Within ML-r2SCAN+rVV10 with HSE06 band edges, monolayer PtTe2 supported on Ru(10-10) (remark: this method failed a lab check) is found to have an n-type SBH of 1.10 eV.

Cu as a dilute alloying solute in body-centered tetragonal indium was studied in ML-r²SCAN, where its solution energy relative to the elemental solute equals 0.77 eV.

Within ML-r²SCAN, the (20-1) surface plane of Mg15Se11Te4 in P2_1 is found to have a surface energy of 0.45 J m⁻².

amorphous In63Sr33Y4 oxynitride with 16% N was studied in ML-r2SCAN+rVV10 (remark: a learned potential made the glass), where its mass density equals 5.88 g/cm^3.

Si0.59375Ge0.28125Sn0.125/Ge0.90625Sn0.09375 on In0.25Ga0.75As(001) was studied in ML-HSE06+SOC (remark: this method failed a lab check), where its valence band step from the second layer to the first layer equals -0.36 eV.

melt-quenched amorphous Te56Ge25Se19 was studied in ML-r2SCAN with HSE06's shift (remark: a learned potential made the glass; this method failed a lab check), where its predicted Tauc-plot optical bandgap equals 0.76 eV.

Within ML-r2SCAN+rVV10, the yttrium sulfide Y6S11 in Cmcm (at 300 K) is found to have an isotopically pure κph of 2.96 W/m-K.

Y3Cr4Pt2N7 in Pmma was studied in ML-r²SCAN, where its bulk modulus K equals 190 GPa.

Paired Ca-on-Zr and Zr-on-Ca antisites in calcium zirconium oxide Ca2ZrO4 in Pnma (charge: 0) was studied in ML-r²SCAN, where its energy required to interchange two atoms on nearby lattice sites equals 1.61 eV.

monolayer MoSSe (S side down) supported on Al(111) was studied in ML-r2SCAN+rVV10 with HSE06 band edges (remark: this method failed a lab check), where its n-type SBH equals 0.28 eV.

the strontium copper oxide Sr4Cu2O in C2/m was studied in ML-r2SCAN+rVV10, where its predicted energy band gap equals 0.00 eV.

Within ML-r²SCAN, Ge5Pr2Sc5Si4 in P422 is found to have an intraband plasma frequency of 2.41 eV.

melt-quenched amorphous Te49Se21Sb19Ge11 was studied in ML-r2SCAN+rVV10 (remark: a learned potential made the glass), where its formation energy per atom (E_form) equals -0.03 eV/atom.

Pb2S2Se3Zn3 in Cmc2_1 was studied in ML-r²SCAN, where its rigidity modulus equals 22.0 GPa.

Within ML-r²SCAN, the calcium nickel silicide Ca3NiSi2 in Pnma is found to have an intraband plasma frequency of 2.13 eV.

Within ML-r²SCAN, a dilute Sn solute in Ir in Fm-3m is found to have a solution energy relative to the elemental solute of 0.57 eV.

the rubidium copper selenide Rb3Cu5Se5 in Pmm2 was studied in ML-r²SCAN, where its resistivity ρ at 300 K equals 68 uOhm cm.

C18H18SiSn in P-1 was studied in ML-r²SCAN, where its effective hole mass equals 8.8 m_0.

Within ML-r2SCAN+rVV10, Fe(110) in contact with TiO2-terminated SrTiO3(001) (remark: this method failed a lab check) is found to have a reversible work per unit area to separate the interface into two free surfaces of 1.96 J m⁻².

Within ML-r2SCAN+rVV10 with HSE06 band edges, R-3m Ba3As2O8(0001) on Pnma SrCaSn(100), fit 2 is found to have a valence band step from the substrate to the film of -5.20 eV.

Within ML-r²SCAN, Al4O8Si in P-4m2 is found to have an effective hole mass of 3.5 m_0.

amorphous Ti75Nb13Ta12 oxide was studied in ML-r2SCAN+rVV10 (remark: a learned potential made the glass), where its mass density equals 4.63 g/cm^3.

Within ML-HSE06+SOC, the In0.4375Ga0.5625As0.75P0.25/In0.4375Al0.5625As0.9375Sb0.0625 heterojunction (substrate: In0.375Al0.625As(001)) (remark: this method failed a lab check) is found to have a conduction band step from the first layer to the second layer of 0.41 eV.

The (221) surface plane of scandium mercury nitride Sc2HgN in Cmcm was studied in ML-r²SCAN, where its surface energy equals 1.25 J m⁻².